Estimated by a model fitted to DFT

wurtzite AlN, S on the N sublattice adjacent to one Ni atom in an interstitial position; estimated HSE06; binding energy in the neutral charge state 0.66 eV
wurtzite GaN (P63mc), nearest-neighbour pair of an empty N lattice site and a single N vacancy; surrogate HSE06; complex binding energy with E_F at the valence band's top -1.73 eV
ZrSiO4 (I41/amd), Sb on Si's site next to Si on O's site; estimated HSE06; reaction energy gain for Sb_Si(+1) + Si_O(0) → Sb_Si–Si_O(+1) 1.42 eV
cuprite (Cu2O), complex of Hf at a site normally held by Cu and Te substituting for O at nearest-neighbour separation; ML-predicted HSE06; complex binding energy with E_F at the conduction band's bottom 0.28 eV
bixbyite In2O3 (Ia-3), I on O's site next to interstitial H; ML-estimated HSE06; pair binding energy for a Fermi level at mid-gap -0.24 eV
C (Fd-3m), complex of substitutional In on the C sublattice and a Mn atom occupying a C site; ML-predicted HSE06; binding energy associated with In_C(0) + Mn_C(+1) → In_C–Mn_C(+1) 3.45 eV
anatase TiO2, V_Ti defect adjacent to Sn occupying one Ti site; estimated HSE06; binding energy (attraction positive) for Sn_Ti(0) + v_Ti(0) → Sn_Ti–v_Ti(0) 0.28 eV
silicon, nearest-neighbor pair of an extra, interstitial H atom and a F_i interstitial; ML-estimated HSE06; pair binding energy (F_i(+1) + H_i(-1) → F_i–H_i(0)) 1.57 eV